Estimated by a model fitted to DFT

| Crystal | Theory | Remark | Work of separation [J/m²] |
|---|---|---|---|
| P-4m2 InGaSb2(001) [zincblende (100)] on P63/m PrBr3(11-20) | estimated r²SCAN+rVV10 | - | 0.19 |
| B2 HoRh(110)/L12 ScRh3(111) interface | estimated r²SCAN+rVV10 | - | 3.47 |
| α-Pa(110)/hexagonal Sr(10-10) interface | estimated r²SCAN+rVV10 | - | 1.63 |
| Cmcm TlI(111) on P63/mmc InGaO3(10-12) | estimated r²SCAN+rVV10 | - | 0.56 |
| Ca(001) on Ti-ended Ti2AlN(0001) (211 MAX structure) | estimated r²SCAN+rVV10 | this method has passed no lab check, and failed one on pairs that react | 2.25 |
| C-ended tungsten carbide-type WC(0001)/Be(0001) interface | estimated r²SCAN+rVV10 | this method has passed no lab check, and failed one on pairs that react | 6.05 |
| Cmme Pb2OClF(111) on I4/mmm Pr2O2Te(101) | estimated r²SCAN+rVV10 | - | 1.12 |
| tetragonal CoPt(001)/rhombohedral KBrO3(11-20) interface | estimated r²SCAN+rVV10 | this method failed a lab check: work of separation | 3.63 |
| α-V3S(110)/rock-salt InTe(100) interface | estimated r²SCAN+rVV10 | - | 1.68 |
| orthorhombic Pd3Te2(110)/fcc Cu(111) interface | estimated r²SCAN+rVV10 | - | 2.32 |
| cubic LaH2(110)/α-Mg3Sb2(0001) interface | estimated r²SCAN+rVV10 | this method failed a lab check: work of separation | 1.29 |
| fcc Cu(111)/cubic HoTe(100) interface | estimated r²SCAN+rVV10 | - | 1.71 |
| P-6m2 MoC(11-20) on P63/mmc MnTe(10-12) | estimated r²SCAN+rVV10 | this method failed a lab check: work of separation | 1.89 |
| hexagonal Zr(0001)/tetragonal Zr3Te(110) interface | estimated r²SCAN+rVV10 | - | 3.64 |
| tetragonal MnPd(110)/orthorhombic ZrSi(001) interface | estimated r²SCAN+rVV10 | - | 3 |
| fcc Th(100)/cubic KBr(110) interface | estimated r²SCAN+rVV10 | this method failed a lab check: work of separation | 0.39 |